However they are worded, all statements below give machine-learned estimates of the named method's results, not calculations or measurements. Some random noise has been added.

We report the estimated HSE06 defect-pair binding energy for rutile GeO2 with the Bi_O substitutional defect sitting right next to the Hf_Ge substitutional defect (remark: all defects neutral) as about -0.8 eV.
Evaluating the interfacial work of separation (both surfaces relaxed, impurity retained by the one that binds it more strongly) for the Sn(100)/δ-MoN-type MoN(0001) interface with 7.9 atoms of Cl per square nanometre (remark: not checked against measurements) with estimated r2SCAN gives 0.88 J/m².
Estimated r2SCAN | the La(111)/anti-rutile-type Ti2N(101) interface after the addition of 6.2e14 atoms/cm² of N (remark: not checked against measurements) | relaxed film-substrate work of separation | 2.3 J/m²
Method: estimated r2SCAN+rVV10; property: relaxed adhesion energy (work per area to split the interface, minimized over which surface keeps the impurity); structure: the interface between Ta(110) and N-ended ε-Fe2N-type Ta2N(-12-11) containing an amount of Zr equivalent to 1/2 ML (remark: this method has passed no lab check, and failed one on pairs that react); value: 3.16 J/m².
If you need the segregation energy (energy change on moving the dopant from inside the semiconductor to its most stable interface site) for Sn substituting for Si at the junction of HfGa3 (relaxed from COD 1522705) and Si(110) (remark: an idealized interface), estimated r2SCAN gives -0.15 eV.
We report the estimated r2SCAN interfacial dopant segregation energy for an interstitial Ru atom at the junction of ReSi (relaxed from COD 4124670) and Si(111) (remark: an idealized interface) as about -2.0 eV.
Density functional theory with estimated r2SCAN puts the interface segregation energy for a substitutional B atom at the interface of Ca on Si(111) (remark: an idealized interface) at -0.4 eV.
This section concerns interstitial Ru in the first coordination shell of Sc at an interstitial site in ZrO2, whose pair binding energy (energy of the isolated neutral defects minus that of the neutral pair) in estimated HSE06 is 0.6 eV.
Method: estimated HSE06; property: pair binding energy (neutral charge states, negative if unbound); structure: the 1NN complex of an interstitial Li atom with the Se-on-O substitution in GeO2 (P42/mnm); value: -0.2 eV.
Our estimated r2SCAN estimate of the interfacial segregation energy for an extra Nb atom between lattice sites at the interface between TaGe2 and Ge(110) (remark: an idealized interface) is -3.0 eV.
Based on estimated r2SCAN+rVV10, the relaxed adhesion energy (work per area to split the interface, minimized over which surface keeps the impurity) for ZrO2(101) (tetragonal zirconia structure) coated with Ni(111), with 6.6e14 atoms/cm² of S at the boundary (remark: this method failed a lab check: a work of adhesion's change between two substrates) is estimated at about 0.5 J/m2.
Question: For substitutional S on the O site and interstitial F in adjacent positions in the SnO2 lattice (remark: all defects neutral), what is the defect-defect binding energy in estimated HSE06? Answer: 0.99 eV.
Next is Ta at an interstitial site trapped by the dopant-decorated vacancy S2V in Ge, where estimated HSE06 puts the capture energy (drop in energy on adding one neutral interstitial to the neutral cluster) at 2.6 eV.
The interfacial segregation energy (energy at the preferred interface site, taking the semiconductor interior as zero) for Sn on a host lattice site at the buried interface of Ca-covered Ge(001) (remark: an idealized interface), according to estimated r2SCAN, is -0.3 eV.
For rock-salt MgO with one Hf atom in an interstitial position sitting right next to a single C atom replacing O, estimated HSE06 gives the binding energy (neutral pair relative to its separate neutral parts, positive if bound) as about 7.9 eV.
